Surrogate-model predictions

ML-predicted HSE06 gives Ag replacing an In atom next to a La_In substitution in zinc-blende InP (remark: shallow levels aren't counted) a transition level above valence band (-1/-2) of 0.6 eV.

ML-estimated HSE06 gives the nearest-neighbour pair of Re at a site normally held by In and the Mg_Zn substitutional defect in InGaZnO4 [P2/m] (an ordered alloy) (remark: shallow levels aren't counted) a +1/0 level, VBM-referenced of 2.91 eV.

ML-predicted HSE06 gives a complex of substitutional F on the N sublattice and N on the B site in bulk hexagonal BN (remark: shallow levels aren't counted) a position of the 0/-1 level above the VBM of 4.83 eV.

estimated HSE06 gives interstitial Fe next to interstitial Ni in anatase TiO2 [I41/amd] a stabilization energy of the pair in Fe_i(+1) + Ni_i(0) → Fe_i–Ni_i(+1) of 0.13 eV.

ML-estimated HSE06 gives a complex of substitutional B on the Ge sublattice and an Y atom occupying a Ge site in α-quartz GeO2 a binding energy of the pair in charge state -2 of -0.25 eV.

ML-predicted HSE06 gives Ga on Al's site next to interstitial C in w-AlN a binding energy for Ga_Al(0) + C_i(-1) → Ga_Al–C_i(-1) of 0.15 eV.

ML-predicted HSE06 gives P substituting for Y immediately neighbouring the Ge_Y substitutional defect in cubic Y2O3 [Ia-3] (remark: shallow levels aren't counted) a thermodynamic -3/-4 level above the valence band of 5.58 eV.

ML-HSE06 gives a complex of the Ca-on-Zr substitution and a vacant Hf site at nearest-neighbour separation in Hf0.5Zr0.5O2 in hafnia's polar orthorhombic form, with Hf and Zr in alternate (001) planes a binding energy of the -4 complex of 0.12 eV.

estimated DFT-HSE06 predicts that a substitutional B impurity at the C site paired with a substitutional vanadium impurity at the C site in 4H-carborundum has a binding energy E<sub>b</sub> (B<sub>C</sub> (q = 0) + vanadium<sub>C</sub> (q = +2) ⇌ (B<sub>C</sub>–vanadium<sub>C</sub>) (q = +2), positive = bound) of 0.88 eV.

ML-HSE06 gives I in place of one S atom beside C replacing a S atom in 2H-WS2 a complex binding energy, C_S(-2) + I_S(+1) → C_S–I_S(-1) of 1.12 eV.

surrogate HSE06 gives one Te atom in place of a host O atom and Cl at a site normally held by O on neighbouring sites in wurtzite ZnO [P63mc] (remark: shallow levels aren't counted) a ε(+2/+1) − E_V of 0.18 eV.

ML-predicted HSE06 predicts that the 1NN complex of the Sc_Mg substitutional defect with In on the Mg sublattice in rock-salt MgO (remark: shallow levels aren't counted) has a E_C − ε(+2/+1) of 1 eV.

ML-r2SCAN predicts that the H interstitial with charge -1 in BAs [F-43m] (zinc-blende) has an energy barrier for diffusion (excluding formation) of 1.12 eV.

estimated r2SCAN gives Si on interstitial sites carrying total charge +2 in Ga2O3 [C2/m] (β-phase) an activation energy for migration of 1.01 eV.

ML-predicted HSE06 predicts that Hf at a site normally held by Al paired with the Te-on-As substitution at nearest-neighbour distance in B3 AlAs (remark: shallow levels aren't counted) has a (+1/0) level measured from the valence band maximum of 1.93 eV.

ML-estimated r2SCAN predicts that vacancy-mediated In_Ta (V_Ta partner) in bcc Ta has a migration barrier of 0.95 eV.

ML-predicted HSE06 gives the Be_Hf-Ti_Hf complex in HfSiO4 [I41/amd] a pair binding energy (Be_Hf(+1) + Ti_Hf(0) → Be_Hf–Ti_Hf(+1)) of 0.26 eV.

estimated r2SCAN predicts that interstitial chromium diffusion in BeO [P63mc] (wurtzite, charge +3) has a long-range migration barrier of 2.07 eV.

ML-HSE06 gives the first-neighbour pair formed by a single In atom replacing Sn and an extra Cl atom between lattice sites in rutile SnO2 an energy gain upon In_Sn(0) + Cl_i(+1) → In_Sn–Cl_i(+1) of 0.99 eV.

surrogate HSE06 gives mobile interstitial Re with charge +3 in garnet Y3Al5O12 a long-range migration barrier of 1.53 eV.

ML-estimated hybrid DFT (HSE06) predicts that a pair made of the lithium interstitial and the vanadium interstitial in m-HfO2 has an E_b (positive = bound) for (Li_i–vanadium_i)^+4 from Li_i^+1 + vanadium_i^+3 of -0.41 eV.

ML-r2SCAN predicts that interstitially diffusing Br with charge -1 in SnO (tetragonal) has an activation energy for migration of 0.49 eV.

ML-HSE06 predicts that a nearest-neighbor pair of gallium replacing a zirconium atom and boron substituting for zirconium in monoclinic ZrO2 [P21/c] (remark: shallow levels aren't counted) has a thermodynamic -2/-4 level above the valence band of 5.2 eV.

ML-HSE06 predicts that the nearest-neighbour configuration of a single Pt atom replacing Si and N at an interstitial site in diamond cubic Si [Fd-3m] has a binding energy when E_F lies at mid-gap of 1.47 eV.